Machine-learning estimates, not calculations

We ran surrogate r²SCAN+rVV10 on cubic rhodium silicide (111) covered by trigonal platinum diselenide (0001) and found that its work of interfacial separation is 1.76 J m⁻².

We ran surrogate r²SCAN+rVV10 on orthorhombic calcium stannate (001) covered by tetragonal zinc tin phosphide (110) and found that its work of interfacial separation is 1.29 J m⁻².

When cubic spinel zinc thioaluminate (100) covered by titanium disilicide (010) (Cmcm) is calculated with surrogate r²SCAN+rVV10 (remark: this method failed a lab check: work of separation), the work of interfacial separation is 1.39 J m⁻².

We ran surrogate r²SCAN+rVV10 on NiAs-type rhodium monotelluride (10-11) covered by hexagonal close-packed osmium(0001) and found that its work of interfacial separation is 3.01 J m⁻².

We ran surrogate r²SCAN+rVV10 on cubic zirconium dodecaboride (111) covered by cubic PtSn2(111) and found that its work of interfacial separation is 1.76 J m⁻².

We ran surrogate r²SCAN+rVV10 on hexagonal tungsten diselenide (0001) covered by face-centered cubic gold(110) (remark: this method failed a lab check: work of separation) and found that its work of interfacial separation is 0.85 J m⁻².

We ran surrogate r²SCAN+rVV10 on rhombohedral cesium dichloroiodide (11-20) covered by tetragonal thorium oxytelluride (001) and found that its work of interfacial separation is 0.2 J m⁻².

When I4/mmm TiAl3(101) on Pnma GaO2H(100) is calculated with surrogate r²SCAN+rVV10 (remark: this method failed a lab check: work of separation), the work of interfacial separation is 1.67 J m⁻².

We ran surrogate r²SCAN+rVV10 on CaFe2O4-type strontium yttrium oxide (001) covered by silica(001) (P41212) and found that its work of interfacial separation is 2.34 J m⁻².

When hexagonal molybdenum phosphide (10-11) covered by tetragonal dizirconium silicide (101) is calculated with surrogate r²SCAN+rVV10, the work of interfacial separation is 3.96 J m⁻².

We ran surrogate r²SCAN+rVV10 on Cmcm BaPd(010) on P4/nmm HfSiS(001) and found that its work of interfacial separation is 0.8 J m⁻².

When monoclinic Ba2ZnO3(001) covered by cubic potassium nickel trifluoride (100) is calculated with surrogate r²SCAN+rVV10, the work of interfacial separation is 1.26 J m⁻².